compound & symmetry & system & functional & remark & result \\
\hline
LiCaPaSe$_{4}$ & Imma, No. 74 & - & ML-r²SCAN+rVV10 & - & electron effective mass 9 m_0 \\
LiSmO$_{2}$ (0001) & P6$_{3}$/mmc, No. 194 & - & ML-r2SCAN & - & γ$_{surf}$ 0.6 J/m2 \\
Zr$_{3}$N & Pm-3m, No. 221 & Va$_{Zr}$ migration, ion charge: 1, path: the easiest & ML-HSE06 on a learned potential's paths & - & diffusion energy barrier 1.2 eV \\
Ge$_{47}$S$_{7}$Sb$_{7}$Te$_{39}$ glass & - & - & ML-r²SCAN+D3 & a learned potential made the glass & predicted band gap excluding tail states 1.0 eV \\